Estimated by a model fitted to DFT

Ba2Bi2O5(10-1)/LiI(111) / surrogate r²SCAN+rVV10 / work of separation per unit area 0.78 J m-2
AcOBr(001)/PbSe(100) / surrogate r²SCAN+rVV10 / work of separation per unit area 0.43 J m-2
Sr2GeSe4(100)/Rb3AuO(110) / surrogate r²SCAN+rVV10 / work of separation per unit area 0.86 J m-2
Si2N2O(100)/Ta2O5(100) / surrogate r²SCAN+rVV10 / work of separation per unit area 3.02 J m-2
HoTe(100)/TaN(10-10) (P-62m) / surrogate r²SCAN+rVV10 / work of separation per unit area 2.46 J m-2
Cr2AlC(0001)/YSe(100) / surrogate r²SCAN+rVV10 / work of separation per unit area 2.12 J m-2
NbTe2(20-1)/TmIn3(111) / surrogate r²SCAN+rVV10 / work of separation per unit area 0.92 J m-2
YB12(110)/CaF2(110) / surrogate r²SCAN+rVV10 (remark: this method failed a lab check: work of separation) / work of separation per unit area 1.23 J m-2
ThP(100)/TmIn3(100) / surrogate r²SCAN+rVV10 / work of separation per unit area 1.51 J m-2
Cr(110)/ZnF2(110) (rutile type) stack / surrogate r²SCAN+rVV10 (remark: this method failed a lab check: a work of adhesion's change between two substrates) / interface separation energy 1.17 J m-2
CoGe(001)/ZrTe2(0001) / surrogate r²SCAN+rVV10 / work of separation per unit area 1.35 J m-2
I41md NbAs(001) on P4/mmm PdHg(101) / surrogate r²SCAN+rVV10 / work of separation per unit area 3.07 J m-2
Mg(0001) on YF3(111) (β-YF3 structure) / surrogate r²SCAN+rVV10 (remark: this method failed a lab check: a work of adhesion's change between two substrates) / interface separation energy 0.55 J m-2
La(001)/KBr(110) (rock salt type) stack / surrogate r²SCAN+rVV10 (remark: this method failed a lab check: a work of adhesion's change between two substrates) / interface separation energy 0.47 J m-2
ScB2(0001)/TlI(111) / surrogate r²SCAN+rVV10 (remark: this method failed a lab check: work of separation) / work of separation per unit area 1.29 J m-2
CoSn2(100)/AgInS2(110) / surrogate r²SCAN+rVV10 (remark: this method failed a lab check: work of separation) / work of separation per unit area 0.75 J m-2
perovskite CaSnO3(001)/Cu3TaSe4(110) / surrogate r²SCAN+rVV10 / work of separation per unit area 0.96 J m-2
Fd-3m LiGa(111) on R-3c Ga2O3(0001) / surrogate r²SCAN+rVV10 (remark: this method failed a lab check: work of separation) / work of separation per unit area 1.93 J m-2
CoSn2(100)/ZrW2(111) / surrogate r²SCAN+rVV10 / work of separation per unit area 3.73 J m-2
VNi3(101)/Mo(110) / surrogate r²SCAN+rVV10 / work of separation per unit area 5.24 J m-2
Sc3InN(100)/KBr(100) / surrogate r²SCAN+rVV10 (remark: this method failed a lab check: work of separation) / work of separation per unit area 0.68 J m-2
NbPd3(112)/LaMg3(110) / surrogate r²SCAN+rVV10 / work of separation per unit area 2.95 J m-2
Pm-3m YbIn(110) on P-6m2 WC(11-20) / surrogate r²SCAN+rVV10 / work of separation per unit area 3.3 J m-2
NaCl(110)/AlAs(100) / surrogate r²SCAN+rVV10 / work of separation per unit area 0.67 J m-2
Te2O5(10-1)/FeBO3(0001) / surrogate r²SCAN+rVV10 / work of separation per unit area 1.16 J m-2
R-3m MgCN2(01-12) on Cmc21 Rb2Se3(110) / surrogate r²SCAN+rVV10 / work of separation per unit area 0.3 J m-2
Ca(111)/Al-terminated AlB2(0001) (aluminium diboride type) stack / surrogate r²SCAN+rVV10 (remark: this method has passed no lab check, and failed one on pairs that react) / interface separation energy 1.53 J m-2
LaSe(100)/GaSb(100) / surrogate r²SCAN+rVV10 (remark: this method failed a lab check: work of separation) / work of separation per unit area 1.46 J m-2
Pna21 CdP2(010) on F-43m ZnS(110) / surrogate r²SCAN+rVV10 / work of separation per unit area 0.5 J m-2
TbMg(100)/ZnO(11-20) / surrogate r²SCAN+rVV10 (remark: this method failed a lab check: work of separation) / work of separation per unit area 3.39 J m-2
YRh2(110)/ScB12(110) / surrogate r²SCAN+rVV10 / work of separation per unit area 4.87 J m-2
AcOCl(001)/tetragonal GeO2(100) / surrogate r²SCAN+rVV10 / work of separation per unit area 0.91 J m-2